Estimates for ideal, clean interfaces

surrogate r2SCAN+rVV10 predicts that the CsCl-type YbIn(110)/cubic PtSn2(110) interface has an ideal work of separation (W_sep) of 1.89 J/m2.

surrogate r2SCAN+rVV10 predicts that the orthorhombic Sr2Nb2O7(010)/hexagonal WSe2(0001) interface has an ideal work of separation (W_sep) of 0.31 J/m2.

surrogate r2SCAN+rVV10 predicts that the hexagonal ScTe(10-13)/bcc Mo(110) interface has an ideal work of separation (W_sep) of 2.65 J/m2.

surrogate r2SCAN+rVV10 gives the orthorhombic BeSiN2(010)/trigonal Li2ZrF6(10-10) interface an ideal work of separation (W_sep) of 1.63 J/m2.

surrogate r2SCAN+rVV10 predicts that the cubic RuAl(100)/hexagonal LaZn5(10-10) interface has an ideal work of separation (W_sep) of 4.33 J/m2.

surrogate r2SCAN+rVV10 predicts that P4/mmm CuAu(110) on P-3m1 SrMg2N2(10-11) (remark: this method failed a lab check: work of separation) has an ideal work of separation (W_sep) of 1.38 J/m2.

surrogate r2SCAN+rVV10 predicts that the cubic NaCl(100)/orthorhombic LiC(101) interface has an ideal work of separation (W_sep) of 0.42 J/m2.

surrogate r2SCAN+rVV10 gives the cubic CaS(100)/monoclinic NdS2(100) interface an ideal work of separation (W_sep) of 1.14 J/m2.

surrogate r2SCAN+rVV10 gives the tetragonal Ca4Sb2O(001)/hexagonal BaNiO3(11-20) interface an ideal work of separation (W_sep) of 1.27 J/m2.

surrogate r2SCAN+rVV10 predicts that P6/mmm TaB2(10-11) on I4/mcm Hf2Si(101) has an ideal work of separation (W_sep) of 3.11 J/m2.

surrogate r2SCAN+rVV10 gives the cubic ScB12(110)/TiO2(101) (I4_1/amd) interface (remark: this method failed a lab check: work of separation) an ideal work of separation (W_sep) of 1.75 J/m2.

surrogate r2SCAN+rVV10 gives the cubic LuPd(110)/cubic CoGa(110) interface an ideal work of separation (W_sep) of 3.02 J/m2.